Calculated results with some random noise added

Compound; Symmetry; Case; Functional; Remark; Result
MoS2; -; N_S + V_S complex [-1], bulk 2H, unpaired electrons: 2; approximate HSE06; -; migration energy (within the (0 0 1) plane) 1.93 eV
4H-SiC; P63mc; vacant Si site beside an As atom occupying a Si site; approximate HSE06; As_Si–v_Si can rearrange into a lower defect; CBM-referenced depth of ε(-1/-2) 1.37 eV
monoclinic ZrO2; -; Ta on Zr's site next to Y on Zr's site; approximate HSE06; -; binding energy, neutral complex from neutral partners 4.78 eV
monoclinic HfO2; -; nearest-neighbour configuration of substitutional Sc on the Hf site and Zr occupying one Hf site; approximate HSE06; -; binding energy with pair and constituents neutral -0.49 eV
ZnTe; F-43m; vacancy of Te next to a vacancy of Te; approximate HSE06; "v_Te–v_Te can rearrange into a lower defect; v_Te can rearrange into a lower defect"; binding energy at E_F = mid-gap 1.11 eV
wurtzite GaN; -; Si_Ga substitutional defect as a nearest neighbour of a vacant N site; approximate HSE06; -; transition level above valence band (+2/+1) 2.35 eV
hafnon (HfSiO4); -; vacancy of O next to a vacancy of O; approximate HSE06; -; +2/+1 level relative to the VBM 3.76 eV
bixbyite In2O3; -; vacancy of O next to a vacancy of O; approximate HSE06; -; neutral binding energy 1.23 eV
ZB InP; -; complex of O replacing a P atom and a vacant In site; approximate HSE06; "O_P–v_In(+2) can rearrange into a lower defect; O_P–v_In can rearrange into a lower defect; the host may rearrange around O_P–v_In(+2); v_In(0) can rearrange into a lower defect; the host may rearrange around v_In(0); v_In can rearrange into a lower defect"; energy gain upon O_P(+1) + v_In(0) + h⁺ → O_P–v_In(+2) 1.36 eV
alpha-quartz SiO2; -; nearest-neighbour configuration of the C_O substitutional defect and the K interstitial; approximate HSE06; "C_O–K_i(+3) may not be converged; C_O–K_i(+2) may not be converged; the host may rearrange around C_O–K_i(+3)"; ε(+3/+2) above the valence band maximum 0.16 eV
α-Al2O3; -; Al vacancy and the Si-on-Al substitution side by side; approximate HSE06; "Si_Al–v_Al(+3) can rearrange into a lower defect; the host may rearrange around Si_Al–v_Al(+3); Si_Al–v_Al can rearrange into a lower defect; v_Al(+2) can rearrange into a lower defect; the host may rearrange around v_Al(+2); v_Al can rearrange into a lower defect"; defect-pair binding energy for Si_Al(+1) + v_Al(+2) → Si_Al–v_Al(+3) -0.07 eV
diamond cubic Si; Fd-3m; complex of Al on the Si site and Sb substituting for Si; approximate HSE06; -; binding energy of the complex formed via Al_Si(-1) + Sb_Si(+1) → Al_Si–Sb_Si(0) 0.83 eV
wurtzite AlN; P63mc; C-on-N substitution with the Li_Al substitutional defect as its nearest neighbour; approximate HSE06; "C_N–Li_Al(+3) can rearrange into a lower defect; C_N–Li_Al(+2) has rearranged away from the named sites; C_N–Li_Al can rearrange into a lower defect"; +3/+2 charge-state transition energy above the VBM 1.69 eV
cassiterite (SnO2); -; Ga on Sn's site next to Nb on Sn's site; approximate HSE06; -; complex binding energy, Ga_Sn(0) + Nb_Sn(+1) → Ga_Sn–Nb_Sn(+1) 0.24 eV
cubic Y2O3; -; F substituting for O paired with an O vacancy; approximate HSE06; -; binding energy (positive if they attract) (Fermi level at the host's own trapped hole's level) -0.39 eV
C; Fd-3m; Ge on C's site next to Sn on C's site; approximate HSE06; Ge_C–Sn_C(0) may not be converged; binding energy with pair and constituents neutral -3.37 eV
alpha-SnO; -; complex of an extra H atom between lattice sites and the F_O substitutional defect at nearest-neighbour separation; approximate HSE06; -; association energy for F_O(+1) + H_i(+1) → F_O–H_i(+2) -0.6 eV
rock-salt MgO; -; Ti replacing a Mg atom paired with an O vacancy; approximate HSE06; -; complex binding energy for total charge 0 0.25 eV
wurtzite ZnO; -; substitutional gallium on the zinc sublattice beside chlorine in place of one oxygen atom; approximate HSE06; -; charge-conserving binding energy for Cl_O(+1) + Ga_Zn(+1) → Cl_O–Ga_Zn(+2) -1.35 eV
hexagonal La2O3; -; N_O-Sr_La complex; approximate HSE06; the host may rearrange around N_O–Sr_La(0); binding energy for all-neutral constituents 1.55 eV
WS2; P63/mmc; Si migration by the interstitial mechanism, bulk 2H, charge +2; approximate r2SCAN; r2SCAN's barrier changed by -0.11 eV from the smaller supercell to the larger, so it may not be converged in the cell's size; energy barrier for diffusion (excluding formation) (within the (0 0 1) plane) 1.12 eV
cubic Sc2O3; Ia-3; N_O-H_i complex; approximate HSE06; -; complex binding energy with E_F at mid-gap 1.4 eV
rhombohedral YOF; -; diffusing As interstitials in charge state -1; approximate r2SCAN; The lowest form's or the saddle's largest moves, in the smaller cell and then in HSE06, add up to over 0.8 Å, so HSE06's value is less sure; activation energy for migration (in all three dimensions) 1.02 eV
zinc-blende GaAs; -; complex of Si on the Ga site and interstitial H; approximate HSE06; -; binding energy (attraction positive) for Si_Ga(+1) + H_i(-1) → Si_Ga–H_i(0) 0.89 eV